# Surrogate-model predictions for materials that may not exist

| Compound | Symmetry | Case | Method | Remark | Result |
|---|---|---|---|---|---|
| Al2O5Si | Pnma, no. 62 | interstitial H atom (H_i), in the growth limit that most favours this defect | ML-r²SCAN with HSE06 band edges | further charges may be stable | E_form at the VBM (q = +1) -2.04 eV |
| O14Sc5TiY3 | P3, no. 143 | - | ML-r2SCAN | - | r2SCAN band gap without spin-orbit coupling 3.77 eV |
| BGa7N8 | Cm, no. 8 | - | ML-r²SCAN+rVV10 | - | pressure derivative of the band gap 31 meV/GPa |
| CuIn5V6 | Immm, no. 71 | - | ML-r2SCAN | - | universal anisotropy factor AU 1.03 |
| N6Ta3Y | P2_1/m, no. 11 | interstitial Ni atom (Ni_i) | ML-r²SCAN, against HSE06's band edges | - | energy separation between the deepest defect level and the nearest band edge 0.471 eV |
| amorphous Al90La8Sr2 oxynitride with 50% N | - | - | ML-r²SCAN with HSE06's shift | a learned potential made the glass; this method failed a lab check | index of refraction at 633 nm 1.943 |
| Ga3IrZn2 | P-3m1, no. 164 | - | ML-r2SCAN | - | hyperbolic bandwidth 0.000 eV |
| vanadium digermanide/aluminum arsenide (001) interface | - | - | ML-r²SCAN with HSE06 band edges | this method failed a lab check | barrier height ΦBp 1.11 eV |
| Fe2Mn3Mo3Ta2Zr2 | P4/mmm, no. 123 | - | ML-r2SCAN | - | mean imaginary dielectric constant ε₂ due to interband transitions at wavelengths of 800 to 2500 nm 49.0 |
| La2Pt4Te3 | I-4m2, no. 119 | - | ML-r2SCAN | - | lightness in the CIE L*a*b* color space 71.9 |
| B2K2O7U | C2/c, no. 15 | - | ML-HSE06, on the structure from r²SCAN, of the electrons alone, at long wavelengths | - | birefringence 0.100 |
| Ca2Mg3Sc4Co2Si2 | I4/mmm | - | ML-r2SCAN | - | g(EF) 0.465 per eV per atom |
| Cd3H18N12O2P12S4 | P-1, no. 2 | - | ML-r²SCAN + spin-orbit coupling | - | k-linear spin-splitting coefficient of the valence band 0.0000 eV Å |
| CGaLaY2 | P4/mmm, no. 123 | - | ML-r2SCAN | - | bulk modulus (K) 74 GPa |
| Cr6O28P7V | C2/m, no. 12 | - | ML-r²SCAN+U shifted to the HSE06 gap | - | ideal PCE at 0.5 μm absorber thickness (direct transitions only) 2.0 % |
| AgFrRb4Sb2 | R-3m, no. 166 | - | ML-r²SCAN+rVV10 | - | energy separation to the next conduction band 0.84 eV |